Values estimated by a neural network

crystal & theory & remark & result \\
\hline
PbHfO$_3$/BiAlO$_3$ heterojunction on a (001) SrHf$_{0.75}$Ti$_{0.25}$O$_3$ substrate & an ML model of a dielectric-dependent hybrid with spin–orbit coupling & this method failed a lab check & conduction band discontinuity ΔE$_c$ (positive if higher in BiAlO$_3$) -0.97 eV \\
AgTaO$_3$/PbZrO$_3$ heterojunction on a (001) KNbO$_3$ substrate & an ML model of a dielectric-dependent hybrid with spin–orbit coupling & this method failed a lab check & conduction band discontinuity ΔE$_c$ (positive if higher in PbZrO$_3$) 0.20 eV \\
β-Al0.25In0.5Ga1.25O3/β-AlGaO3 on β-AlGaO3(−201) & an ML model of a dielectric-dependent hybrid with spin–orbit coupling & this method failed a lab check & conduction band discontinuity ΔE$_c$ (positive if higher in β-AlGaO$_3$) 1.05 eV \\
β-Ga$_2$O$_3$/β-Al$_{1.5}$Ga$_{0.5}$O$_3$ heterojunction on a (010) β-InGaO$_3$ substrate & an ML model of a dielectric-dependent hybrid with spin–orbit coupling & this method failed a lab check & conduction band discontinuity ΔE$_c$ (positive if higher in β-Al$_{1.5}$Ga$_{0.5}$O$_3$) 1.33 eV \\
β-In$_{0.5}$Ga$_{1.5}$O$_3$/β-Al$_{0.5}$In$_{0.25}$Ga$_{1.25}$O$_3$ heterojunction on a ($\bar{2}$01) β-Al$_{1.25}$Ga$_{0.75}$O$_3$ substrate & an ML model of a dielectric-dependent hybrid with spin–orbit coupling & this method failed a lab check & conduction band discontinuity ΔE$_c$ (positive if higher in β-Al$_{0.5}$In$_{0.25}$Ga$_{1.25}$O$_3$) 0.52 eV \\
β-Al$_{1.5}$In$_{0.5}$O$_3$/β-Al$_{0.75}$In$_{0.25}$GaO$_3$ heterojunction on a (010) β-Al$_{0.25}$Ga$_{1.75}$O$_3$ substrate & an ML model of a dielectric-dependent hybrid with spin–orbit coupling & this method failed a lab check & conduction band discontinuity ΔE$_c$ (positive if higher in β-Al$_{0.75}$In$_{0.25}$GaO$_3$) -0.28 eV \\
PbSn$_{0.5}$Ti$_{0.5}$O$_3$/KTa$_{0.5}$Nb$_{0.5}$O$_3$ heterojunction on a (001) SrTiO$_3$ substrate & an ML model of a dielectric-dependent hybrid with spin–orbit coupling & this method failed a lab check & conduction band discontinuity ΔE$_c$ (positive if higher in KTa$_{0.5}$Nb$_{0.5}$O$_3$) -0.71 eV \\
β-AlIn0.5Ga0.5O3/β-In0.25Ga1.75O3 on β-Al0.5In0.5GaO3(010) & an ML model of a dielectric-dependent hybrid with spin–orbit coupling & this method failed a lab check & conduction band discontinuity ΔE$_c$ (positive if higher in β-In$_{0.25}$Ga$_{1.75}$O$_3$) -0.30 eV \\
PbTiO$_3$/CaHf$_{0.75}$Ti$_{0.25}$O$_3$ heterojunction on a (001) KTaO$_3$ substrate & an ML model of a dielectric-dependent hybrid with spin–orbit coupling & this method failed a lab check & conduction band discontinuity ΔE$_c$ (positive if higher in CaHf$_{0.75}$Ti$_{0.25}$O$_3$) 1.27 eV \\
β-AlIn$_{0.25}$Ga$_{0.75}$O$_3$/β-Al$_{1.25}$In$_{0.25}$Ga$_{0.5}$O$_3$ heterojunction on a (010) β-Ga$_2$O$_3$ substrate & an ML model of a dielectric-dependent hybrid with spin–orbit coupling & this method failed a lab check & conduction band discontinuity ΔE$_c$ (positive if higher in β-Al$_{1.25}$In$_{0.25}$Ga$_{0.5}$O$_3$) 0.13 eV \\
SrTiO$_3$/LaGa$_{0.25}$Sc$_{0.75}$O$_3$ heterojunction on a (001) NaNbO$_3$ substrate & an ML model of a dielectric-dependent hybrid with spin–orbit coupling & this method failed a lab check & conduction band discontinuity ΔE$_c$ (positive if higher in LaGa$_{0.25}$Sc$_{0.75}$O$_3$) 2.81 eV \\
SrHf$_{0.5}$Sn$_{0.5}$O$_3$/Sr$_{0.5}$Pb$_{0.5}$ZrO$_3$ heterojunction on a (001) Ba$_{0.5}$Sr$_{0.5}$Zr$_{0.75}$Sn$_{0.25}$O$_3$ substrate & an ML model of a dielectric-dependent hybrid with spin–orbit coupling & this method failed a lab check & conduction band discontinuity ΔE$_c$ (positive if higher in Sr$_{0.5}$Pb$_{0.5}$ZrO$_3$) -0.86 eV \\
BiAl0.75Lu0.25O3/CaZrO3 on BiGa0.75In0.25O3(001) & an ML model of a dielectric-dependent hybrid with spin–orbit coupling & this method failed a lab check & conduction band discontinuity ΔE$_c$ (positive if higher in CaZrO$_3$) 1.98 eV \\
β-Al$_{1.5}$In$_{0.25}$Ga$_{0.25}$O$_3$/β-Al$_{0.75}$Ga$_{1.25}$O$_3$ heterojunction on a (010) β-AlGaO$_3$ substrate & an ML model of a dielectric-dependent hybrid with spin–orbit coupling & this method failed a lab check & conduction band discontinuity ΔE$_c$ (positive if higher in β-Al$_{0.75}$Ga$_{1.25}$O$_3$) -0.14 eV \\
β-Al1.5In0.25Ga0.25O3/β-Al0.5In0.25Ga1.25O3 on β-Al0.5Ga1.5O3(001) & an ML model of a dielectric-dependent hybrid with spin–orbit coupling & this method failed a lab check & conduction band discontinuity ΔE$_c$ (positive if higher in β-Al$_{0.5}$In$_{0.25}$Ga$_{1.25}$O$_3$) -0.69 eV \\
KTa$_{0.5}$Sb$_{0.5}$O$_3$/Ca$_{0.5}$Pb$_{0.5}$SnO$_3$ heterojunction on a (001) K$_{0.5}$Ag$_{0.5}$Ta$_{0.5}$Nb$_{0.5}$O$_3$ substrate & an ML model of a dielectric-dependent hybrid with spin–orbit coupling & this method failed a lab check & conduction band discontinuity ΔE$_c$ (positive if higher in Ca$_{0.5}$Pb$_{0.5}$SnO$_3$) -0.59 eV \\